Properties predicted by machine learning for real and hypothetical materials (not calculations):

Sr₂GeO₄ (Pnma), native Sr interstitial | ML-r²SCAN with HSE06 band edges (remark: further charges may be stable) | donor level (+1/0) above Ev: 4.55 eV
ZnGe₁₂Si₁₆P₃ (P1) | ML-r²SCAN | ωp: 1.69 eV